Calculated results with some random noise added

approximate HSE06 run on baddeleyite-type HfO2, Al on Hf's site next to N on O's site finished: location of ε(+2/-2) above the valence band edge = 2.6 eV
approximate r2SCAN run on bulk 2H-WS2, interstitial Sn atom [+2] (remark: r2SCAN's barrier changed by -0.31 eV from the smaller supercell to the larger, so it may not be converged in the cell's size) finished: migration energy (within the (0 0 1) plane) = 1.09 eV
approximate HSE06 run on rhombohedral LaAlO3, nearest-neighbour pair of the N_O substitutional defect and substitutional F on the O site (remark: the host may rearrange around F_O–N_O(+2)) finished: association energy for F_O(+1) + N_O(+1) → F_O–N_O(+2) = 0.35 eV
approximate r2SCAN run on GaAs (F-43m), Zn_i(0), zinc-blende finished: long-range migration barrier (in all three dimensions) = 2.02 eV
approximate HSE06 run on alpha-quartz SiO2 (P3221), Al at a Si site next to an extra, interstitial Li atom finished: ε(+1/0) − E_V = 0.37 eV
approximate HSE06 run on β-Ga2O3, In on Ga's site next to Zn on Ga's site finished: neutral binding energy = -0.13 eV
approximate r2SCAN run on Al2O3 (R-3c), Ga_Al–V_Al complex, q = -3, corundum finished: migration energy (in all three dimensions) = 2.16 eV
approximate HSE06 run on cubic Y2O3 (Ia-3), calcium on the yttrium site paired with nitrogen substituting for oxygen finished: transition level below conduction band (-1/-2) = 2.53 eV
approximate HSE06 run on hexagonal La2O3 (P-3m1), Hf on La's site next to Zr on La's site (remark: a level of Hf_La–Zr_La(-1) may be missing) finished: -1/-2 ionization level above the VBM = 5.22 eV
approximate HSE06 run on diamond (C), Al_C substitutional defect immediately neighbouring substitutional Sn on the C site finished: stabilization energy of the pair in Al_C(0) + Sn_C(0) → Al_C–Sn_C(0) = 1.05 eV
approximate r2SCAN run on CdTe, interstitial Ti carrying total charge +2, zinc-blende, unpaired electrons: 2 finished: long-range migration barrier (in all three dimensions) = 0.8 eV
approximate HSE06 run on hexagonal GeO2, first-neighbour pair formed by the Si_Ge substitutional defect and a vacancy on the Ge sublattice (remark: Si_Ge–v_Ge(0) has rearranged away from the named sites; the host may rearrange around Si_Ge–v_Ge(0); the host may rearrange around Si_Ge–v_Ge(-2); Si_Ge–v_Ge can rearrange into a lower defect) finished: charge transition level (0/-2) below the conduction band minimum = 2.08 eV
approximate HSE06 run on zinc-blende SiGe, single Sb atom replacing Si immediately neighbouring the O interstitial, an ordered alloy finished: binding energy (Fermi level at the valence band's top) = 0.03 eV
approximate HSE06 run on zinc-blende GaSb, single Ga atom replacing Sb as a nearest neighbour of a vacant Sb site (remark: Ga_Sb–v_Sb(-3) can rearrange into a lower defect; the host may rearrange around Ga_Sb–v_Sb(-3); Ga_Sb–v_Sb can rearrange into a lower defect) finished: transition level above valence band (-1/-3) = 0.86 eV
approximate HSE06 run on 2H-AlN, N vacancy with Si on the Al sublattice as its nearest neighbour finished: binding energy of the -1 complex = 1.03 eV
approximate HSE06 run on Hf0.5Zr0.5O2 in hafnia's polar orthorhombic form, with Hf and Zr in alternate (001) planes, nearest-neighbor pair of the Zr vacancy and Ta in place of one Hf atom (remark: Ta_Hf–v_Zr(+1) can rearrange into a lower defect; the host may rearrange around Ta_Hf–v_Zr(+1); the host may rearrange around Ta_Hf–v_Zr(0); Ta_Hf–v_Zr can rearrange into a lower defect) finished: ε(+1/0) − E_V = 1.19 eV
approximate HSE06 run on zinc-blende ZnSe, Li replacing a Zn atom next to a vacant Se site finished: ε(+1/-1) − E_V = 1.5 eV
approximate HSE06 run on α-GaN, C atom occupying a N site next to C at a N site finished: E(-1/-2) − E_VBM = 1.69 eV
approximate HSE06 run on CuAu-I ordered InGaAs2 (P-4m2), Si at an In site beside C replacing an As atom, an ordered alloy (remark: C_As–Si_In(0) can rearrange into a lower defect) finished: binding energy (positive if they attract) (C_As(-1) + Si_In(+1) → C_As–Si_In(0)) = 0.14 eV
approximate HSE06 run on wurtzite ZnO (P63mc), nearest-neighbour pair of Ag occupying one Zn site and the V_Zn defect finished: association energy for Ag_Zn(-1) + v_Zn(-2) → Ag_Zn–v_Zn(-3) = -0.74 eV
approximate HSE06 run on β-Si3N4 (P63/m), nearest-neighbor pair of a Ti_Si substitution and B replacing a Si atom finished: binding energy with the Fermi level at the conduction band's bottom = -0.42 eV
approximate HSE06 run on silicon, C_Si substitution next to interstitial iron finished: position of the +1/0 level above the VBM = 0.33 eV
approximate HSE06 run on c-BN, 1NN complex of one Be atom in place of a host B atom with Be on the B sublattice finished: binding energy evaluated at the conduction band's bottom = -0.6 eV
approximate HSE06 run on 4H-SiC (P63mc), P on Si's site next to interstitial F finished: neutral-state association energy = 3.67 eV